A fitted model's guesses for materials that may not exist (not first-principles results).

Within an ML model of a dielectric-dependent hybrid + SOC, the strontium titanate/LaSc$_{0.75}$In$_{0.25}$O$_{3}$ heterojunction, pseudomorphic on PbZrO$_{3}$(001) (remark: this method failed a lab check) is found to have a valence band lineup (SrTiO$_{3}$ measured from LaSc$_{0.75}$In$_{0.25}$O$_{3}$) of 0.56 eV. NaLaPdO$_{3}$ (#12) was studied in ML-HSE06, where its estimated energy band gap equals 2.03 eV. Within ML-r²SCAN, ordered Hg$_{0.5}$Zn$_{0.5}$Se (#122) is found to have a formation energy from the elements of -0.55 eV per atom. V$_{3}$Cr$_{2}$Pb$_{5}$O$_{5}$F$_{25}$ (#57) was studied in ML-HSE06, where its estimated energy band gap equals 3.10 eV. Nb$_{2}$W$_{2}$C$_{3}$ (#156) was studied in ML-r²SCAN, where its shear modulus equals 171 GPa. Within ML-r2SCAN+rVV10, a bilayer of CoTh$_{2}$P$_{2}$Te$_{2}$ (remark: this method failed a lab check) is found to have a work of separation W$_{sep}$ of 0.337 J m-2. Within ML-r2SCAN+rVV10, P63/mmc Ta2AlC(0001) on P-6m2 WC(11-20) (remark: this method failed a lab check) is found to have a W$_{sep}$ of 5.88 J m-2. A missing Na atom in NaTbTe$_{2}$ (#227) was studied in ML-r2SCAN+rVV10 with HSE06 band edges (remark: further charges may be stable; 4f levels left out), where its (0/-) charge transition level above the VBM equals 0.01 eV. Within ML-r²SCAN, Ni$_{28}$Al (#217) is found to have a bulk elastic modulus of 212 GPa. Ti$_{5}$Ge$_{3}$ on AlGaSb$_{2}$ (110) was studied in ML-r²SCAN, where its specific interface energy γ$_{i}$ equals 0.94 J m-2. Within ML-r²SCAN, K$_{2}$Na$_{2}$P$_{4}$O$_{12}$·2H$_{2}$O (#2) is found to have a hole effective mass m$_{h}$* of 21.9 m0. Within an ML model of the study of a defect (r2SCAN, against HSE06's band edges), Ge-site Ta in InGeSe (#166) (remark: further charges may be stable) is found to have a defect formation energy (DFE) with E$_{F}$ at the center of the band gap, under defect-favoring growth conditions of 2.49 eV. Rb$_{3}$BaAg$_{2}$As$_{2}$ (#2) was studied in ML-r2SCAN+rVV10, where its estimated energy band gap equals 0.70 eV. Rh-site Mg in BaSrRhTaO$_{6}$ (#216) was studied in ML-DD-RSH-CAM (remark: further charges may be stable), where its (0/-) charge transition level above the VBM equals 0.82 eV. the Sc$_{7}$La$_{3}$(110) surface (#71) was studied in ML-r²SCAN, where its workfunction equals 3.09 eV. SiP$_{2}$O$_{6}$ (#4) was studied in ML-r²SCAN, where its static dielectric constant equals 5.41.